Machine-learning estimates, not calculations

compound; theory; remark; work of separation [J/m²]
Ru(0001) on top of BaMg2Bi2(0001); ML-estimated r2SCAN+rVV10; this method failed a lab check: work of separation; 2.05
Pm-3m Pd3Sn(111) on I4/mmm In(101); ML-estimated r2SCAN+rVV10; -; 2.19
PtGe2(110) on top of V3B2(201); ML-estimated r2SCAN+rVV10; -; 3.11
Pnnm CrB4(100) on R-3c LaCuO3(01-12); ML-estimated r2SCAN+rVV10; -; 5.28